Estimates, from a fitted model

For each compound: ML-estimated thermal conductivity λ [W/(m K)]; ML-estimated volume per atom [Å³]; ML-estimated heat of formation [eV/atom]; ML-estimated Debye temperature θ_D [K]; ML-estimated melting point [K]
Nd3Mg0.45Ca0.05SiS7 (space group P63): 1.00, 22.1, -1.94, 300, 1610
Zn2Ge (space group Fm-3m): 25.8, 17.94, -0.04, 310, 795
Tl3NbS3.89Se0.11: 0.405, 27.8, -0.68, 130, 926
hexagonal ZnCa3Sb2O9 (space group P63/mmc): 2.70, 12.27, -2.48, 470, 1915
MgPt0.3Pd0.7O3: 7.7, 10.42, -1.58, 490, 1586
Cu2CdS2: 1.01, 17.49, -0.45, 250, 1251
Sb2PdS6: 4.61, 21.9, -0.25, 230, 864
Ca0.6Zn0.4O: 3.21, 12.50, -2.66, 510, 1885
Ti0.977Zr0.03S2: 5.4, 19.30, -1.45, 330, 1418
Tb2Te3O12: 3.41, 12.85, -2.01, 410, 1540
Sn2Mg5Sb2As4: 1.63, 25.5, -0.43, 260, 1086
NdSr0.048Zn0.552Sb2: 8.6, 26.9, -0.87, 240, 1474
Tm2CdTe4: 1.25, 33.2, -1.24, 160, 1506
Si2.7Ge0.3N4: 28.5, 10.73, -1.16, 920, 2123
Cr0.8Nb0.2Si2: 11.7, 12.57, -0.33, 780, 1794
CuK2Si2O6: 3.21, 14.60, -2.50, 410, 1334
MoTiBa2O6: 5.5, 13.00, -3.01, 510, 2222
Mg2Ge0.48Si0.52: 4.09, 21.5, -0.30, 520, 1339
Zr0.9Y0.1O1.926: 2.93, 11.64, -3.80, 550, 2374
Nd2Ge2O7: 2.21, 13.26, -2.90, 430, 1739
NdSbSe2O: 1.47, 23.0, -1.73, 210, 1328
Ba0.67Sr0.33F2: 3.12, 18.51, -4.19, 300, 1579
SiCrS3 (space group R-3): 2.83, 19.09, -0.85, 350, 1230
Rb3PS4: 0.85, 30.1, -1.21, 170, 988